Estimated by a model fitted to DFT

Formula, Method, Remark, Ideal work of separation [J/m²]
cubic TiIr3(111)/orthorhombic RuAs2(001) interface, ML-predicted r²SCAN+rVV10, this method failed a lab check: work of separation, 3.51
orthorhombic CrB(010)/cubic CsPbBr3(100) interface, ML-predicted r²SCAN+rVV10, this method failed a lab check: work of separation, 1.21
Fm-3m Au(110) on I4/mcm BaTe2(112), ML-predicted r²SCAN+rVV10, this method failed a lab check: work of separation, 1.28
cubic Li3Sb(110)/cubic Na2S(110) interface, ML-predicted r²SCAN+rVV10, -, 1.05
tetragonal YB4(001)/tetragonal LiOH(001) interface, ML-predicted r²SCAN+rVV10, this method failed a lab check: work of separation, 2.35
Pd(001) on a CoSi2(111) (fluorite type) substrate, ML-predicted r²SCAN+rVV10, "this method has passed no lab check, and failed one on pairs that react", 4.24
Pnma Ir2Si(001) on Pmna PdP2O6(210), ML-predicted r²SCAN+rVV10, this method failed a lab check: work of separation, 1.19
oP10-CrB4(001)/hexagonal Ti2InN(0001) interface, ML-predicted r²SCAN+rVV10, -, 5.33
orthorhombic TiSi(001)/orthorhombic Ti6Ge5(011) interface, ML-predicted r²SCAN+rVV10, -, 2.91
cubic BaZrO3(110)/cubic RbBr(110) interface, ML-predicted r²SCAN+rVV10, -, 0.5
Y(0001) on YOF(0001) (rhombohedral oxyfluoride structure), ML-predicted r²SCAN+rVV10, this method failed a lab check: a work of adhesion's change between two substrates, 0.85
V(110) on a Nb-terminated NbB2(0001) (aluminium diboride type) substrate, ML-predicted r²SCAN+rVV10, "this method has passed no lab check, and failed one on pairs that react", 5.35
cubic ErNiSb(110)/trigonal Si3N4(10-10) interface, ML-predicted r²SCAN+rVV10, -, 2.37
P42/mnm IrO2(110) on P42/mnm TiO2(100), ML-predicted r²SCAN+rVV10, this method failed a lab check: work of separation, 1.09
rock-salt HgPo(110)/hexagonal Ta4AlC3(0001) interface, ML-predicted r²SCAN+rVV10, -, 2.57
Pnnm PtGe2(110) on R-3m Bi4Se3(0001), ML-predicted r²SCAN+rVV10, -, 0.5